Estimates from a network trained on simulations (not calculations)

ML-RPBE predicts that the NaZn2ScO4(01-12) surface (space group R-3m) has a RPBE adsorption energy of H of 0.63 eV.
ML-RPBE predicts that the (130) surface of Hf3SiS (space group Cmcm) has a RPBE adsorption energy of H of -1.04 eV.
ML-RPBE gives the Ba9Ra3S8(104) surface (space group I4/mmm) a RPBE adsorption energy of O of -2.12 eV.
ML-BEEF-vdW, on RPBE's structures predicts that the (001) surface of Ca2Ni2Ag (space group Immm) has a CH3 adsorption energy (BEEF-vdW) of 0.49 eV.
ML-RPBE gives the Sr5Ge2As(321) surface (space group I4/mcm) a RPBE adsorption energy of H of -0.58 eV.
ML-BEEF-vdW, on RPBE's structures gives the Ba2Co3P5(10-1) surface (space group C2/c) a N adsorption energy (BEEF-vdW) of 0.21 eV.
ML-RPBE gives the CaCo2As2(001) surface (space group I4/mmm) a RPBE adsorption energy of H of 0.15 eV.
ML-RPBE predicts that the (10-14) surface of AgBiSe2 (space group R-3m) has a RPBE adsorption energy of C of 4.65 eV.
ML-r2SCAN meta-GGA gives the SnCoBe2(100) surface (space group Amm2) an adsorption energy of NH3 calculated with the r²SCAN functional of -1.09 eV.
ML-RPBE predicts that the (111) surface of Y2LaIn (space group Amm2) has a RPBE adsorption energy of O of -3.28 eV.
ML-RPBE predicts that the (013) surface of Er2B4C (space group Immm) has a RPBE adsorption energy of N of -1.48 eV.
ML-RPBE gives the NdFe2GeC(112) surface (space group Cmcm) a RPBE adsorption energy of N of -0.99 eV.
ML-r2SCAN meta-GGA predicts that the AuPd5(103) surface (space group P4/mmm) has a r²SCAN adsorption energy of O of 1.12 eV.
an ML model of the study of adsorption in HSE06 (starting from r²SCAN's structures) gives the CaSc2Se4(111) surface (space group Fd-3m) a H adsorption energy (HSE06) of 0.56 eV.
an ML model of the study of adsorption in HSE06 (starting from r²SCAN's structures) predicts that the Sr2La2Mg(310) surface (space group I4/m) has a S adsorption energy (HSE06) of -3.59 eV.
an ML model of the study of adsorption in HSE06+D4 (starting from r²SCAN's structures) predicts that the (110) surface of Ir9Zn7Sb8 (space group Fm-3m) has a ΔE_O* (HSE06+D4) of 0.44 eV.
ML-BEEF-vdW, on RPBE's structures predicts that the BaSi2(10-10) surface (space group P63mc) has an OOH adsorption energy (BEEF-vdW) of 1.82 eV.
ML-r2SCAN meta-GGA predicts that the Ni4Zn(01-15) surface (space group R-3m) has a r²SCAN adsorption energy of H of -0.72 eV.
ML-r2SCAN meta-GGA predicts that the MnSb2(100) surface (space group I4/mcm) has a r²SCAN adsorption energy of H of 0.22 eV.
ML-RPBE predicts that the Ba4La3Hf7Ta8O24(310) surface (space group Ima2) has a RPBE adsorption energy of Cl of -2.70 eV.
ML-BEEF-vdW, on RPBE's structures gives the BiAuIn(010) surface (space group Pca21) a H adsorption energy (BEEF-vdW) of 0.34 eV.
ML-r2SCAN meta-GGA gives the In3HgBC(001) surface (space group Pmma) a r²SCAN adsorption energy of H of 0.31 eV.
ML-RPBE gives the Y2VGe(001) surface (space group Amm2) an E_ads of CO (RPBE) of -1.90 eV.
an ML model of the study of adsorption in HSE06+D4 (starting from r²SCAN's structures) predicts that the Nb2InC(10-10) surface (space group P63/mmc) has a ΔE_O* (HSE06+D4) of -1.49 eV.